Estimates, from a fitted model

# ML-estimated static dielectric constant ε(0); ML-estimated enthalpy of formation [eV atom⁻¹]; ML-estimated volume modulus [gigapascals]; ML-estimated band-gap energy [eV]; ML-estimated indentation hardness [GPa]
AsH7N2O3 is 4.93 -0.70 18.0 5.3 0.83
ScBr3 is 7.3 -1.99 15.5 4.0 0.93
Ta4ZnO11 is 31.2 -2.94 198 4.3 9.9
Ni2CrSbO6 is 11.9 -1.69 200 2.4 12.0
RbLaNb2O7 is 62 -3.09 77 3.5 5.7
TaTiInO6 is 36.9 -2.81 193 3.5 9.5
Eu4OF6 is 10.0 -3.93 73 2.6 3.90
SrTiWS6 is 22.8 -1.22 38.7 1.2 2.24
Al2Ir2O7 is 13.2 -2.00 259 1.0 18.5
Al0.95B0.05N is 9.5 -1.60 217 6.0 18.7
Rb2C3SN4 is 5.1 -0.23 10.7 5.7 0.88
CoTeVO6 is 12.5 -1.64 82 2.1 6.0
Ba2HfSnO6 is 21.1 -3.17 169 4.6 9.7
CaCd11P8 is 23.2 -0.33 65 0.9 2.28
Br0.2Cl0.8F3 is 4.14 -0.79 9.1 4.1 0.82
LuBi1.8Cr0.2BrO4 is 22.7 -2.13 76 2.1 3.15